Output of a DFT surrogate for real and hypothetical materials (not simulated directly):

Calculations on CeLuTe$_{2}$H$_{2}$ (space group No. 10) with ML-DFT (r2SCAN) yield an electron effective mass of 0.97 electron masses.
Calculations on AlTaW$_{2}$O$_{8}$ (space group No. 13) with ML-r2SCAN+U yield an electron effective mass of 3.4 electron masses.
With ML-DFT (r2SCAN), we obtain for Mg2Rh2O5 (space group Cmcm) an electron effective mass of 1.29 electron masses.
With ML-DFT (r2SCAN), we obtain for Ba$_{3}$CaOs$_{2}$O$_{9}$ (space group No. 164) an electron effective mass of 1.54 electron masses.
Calculations on MnCr2Se3S (space group Cm) with ML-DFT (r2SCAN) yield an electron effective mass of 1.56 electron masses.
With ML-DFT (r2SCAN), we obtain for KZnGaF$_{6}$ (space group No. 163) an electron effective mass of 0.59 electron masses.
Calculations on KCr$_{5}$O$_{8}$ (space group No. 14) with ML-r2SCAN+U yield an electron effective mass of 7.4 electron masses.
With ML-r2SCAN+rVV10, we obtain for NaEuBr$_{4}$ (space group No. 13) an electron effective mass of 9.1 electron masses.
Calculations on KMnInCl$_{4}$ (space group No. 11) with ML-r2SCAN+U+rVV10 yield an electron effective mass of 1.27 electron masses.
Calculations on MgZnBe$_{3}$Se$_{3}$S$_{2}$ (space group No. 36) with ML-r2SCAN+rVV10, without spin-orbit coupling, over all directions yield an electron effective mass of 0.45 electron masses.
Calculations on CsLiUBr6 (space group P21/c) with ML-r2SCAN+U yield an electron effective mass of 28 electron masses.
Calculations on RbSH (space group No. 87) with ML-r2SCAN+rVV10 yield an electron effective mass of 0.44 electron masses.